{"formula": "Mn₃Sn₂O₈", "sg": "#31", "xc": "ML-r2SCAN+U shifted to the HSE06 gap", "refractive index along the c axis at 589 nm": 2.34}
{"formula": "PbBaK₂P₂", "sg": "#26", "xc": "ML-r2SCAN+rVV10 shifted to the HSE06 gap", "refractive index along the c axis at 589 nm": 3.39}
{"formula": "SmRbGeSe₄", "sg": "#19", "xc": "ML-r2SCAN+rVV10 shifted to the HSE06 gap", "refractive index along the c axis at 589 nm": 2.52}
{"formula": "Cr₃AlMg₂Se₈", "sg": "#166", "xc": "ML-r2SCAN shifted to the HSE06 gap", "refractive index along the c axis at 589 nm": 3.16}
{"formula": "CdTeS₃", "sg": "#62", "xc": "ML-r2SCAN+rVV10 shifted to the HSE06 gap", "refractive index along the c axis at 589 nm": 3.08}
{"formula": "Hg₆V₇Rb₃S₆O₃₉", "sg": "#2", "xc": "ML-r2SCAN shifted to the HSE06 gap", "refractive index along the c axis at 589 nm": 1.95}
{"formula": "CsPaN2", "sg": "R-3m", "xc": "ML-r2SCAN shifted to the HSE06 gap + spin-orbit coupling", "refractive index along the c axis at 589 nm": 2.43}
{"formula": "LaYO₂CN₂", "sg": "#156", "xc": "ML-r2SCAN shifted to the HSE06 gap", "refractive index along the c axis at 589 nm": 2.17}